Compound	Symmetry	System	Functional	Remark	Electron affinity χ [eV]
YSb7	P21/c	(011) surface, from the bulk band edges	ML-r2SCAN	-	4.2
PbHg7Zn8S16	P1	(011) surface, from the bulk band edges	ML-HSE06	-	4.7
NdCa2SbO6(10-1) slab	No. 14	from the bulk band edges	ML-r2SCAN	4f levels left out	1.6
KRaS5	Ibam	(100) surface, from the bulk band edges	ML-HSE06	-	3.0
NiSb2O6 (nickel antimonate)	No. 12	(110) slab, from the bulk band edges	ML-r2SCAN	-	6.1
LaAlO3	Pm-3m	(221) surface, from the bulk band edges	ML-HSE06	-	1.5
CaAl2V4O14(001) slab	No. 2	from the bulk band edges	ML-HSE06	-	3.6
Ba4KCsO5(11-3) slab	No. 5	from the bulk band edges	ML-r²SCAN+rVV10	-	0.3
Sn4MgS5(001) slab	No. 119	from the bulk band edges	ML-r²SCAN+rVV10	-	3.8
Sn3Mg3Cu6Se4S8(010) slab	No. 8	from the bulk band edges	ML-HSE06	-	4.7
BaSnP2O8(100) slab	No. 12	from the bulk band edges	ML-HSE06	-	4.2
In6MoO12	R-3	(11-20) surface, from the bulk band edges	ML-HSE06	-	3.0
ZnCdOS(11-20) slab	No. 156	from the bulk band edges	ML-HSE06	-	4.7
Ti3O5 (trititanium pentoxide)	No. 12	(010) slab, from the bulk band edges	ML-r²SCAN+U	-	3.1
AgBi2CuSe4	Pmn21	(110) surface, from the bulk band edges	ML-HSE06	-	4.1
Sn2Ca3O7(100) slab	No. 36	from the bulk band edges	ML-r2SCAN	-	1.7
Cr2AlRb2TePO12(12-35) slab	No. 166	from the bulk band edges	ML-HSE06	-	3.6
Sn4C2O12As2(011) slab	No. 14	from the bulk band edges	ML-r2SCAN	-	4.0
CsLuMgTe3	Cmcm	(021) surface, from the bulk band edges	ML-r²SCAN+rVV10	-	2.6
LaBiW2O9	C2/c	(20-1) surface, from the bulk band edges	ML-r2SCAN	-	3.6
HfAl2O5(001) slab	No. 62	from the bulk band edges	ML-HSE06	-	2.4
MoCaSr2N4(001) slab	No. 70	from the bulk band edges	ML-HSE06	-	0.8
CdZnO2	P-4m2	(100) surface, from the bulk band edges	ML-r²SCAN+rVV10	-	5.5
TaCu2LaBa2O8(103) slab	No. 123	from the bulk band edges	ML-r2SCAN	-	4.4
CaNa3HP2O8(001) slab	No. 2	from the bulk band edges	ML-HSE06	-	0.0
wadeite-type TiRb2Si3O9(10-10) slab	-	from the bulk band edges	ML-HSE06	-	2.2
AlCu2BSe4(102) slab	No. 82	from the bulk band edges	ML-HSE06	-	3.1
InAuMg2Se4(114) slab	No. 121	from the bulk band edges	ML-r²SCAN+rVV10	-	4.8
InHgAsP	P1	(111) surface, from the bulk band edges	ML-HSE06	-	4.3
C10H4O2S4(010) slab	No. 2	from the bulk band edges	ML-r2SCAN	-	3.8
Ca2Sr2Sb2O(112) slab	No. 139	from the bulk band edges	ML-r²SCAN+rVV10	-	2.1
ScGeSbO6(100) slab	No. 102	from the bulk band edges	ML-HSE06	-	5.3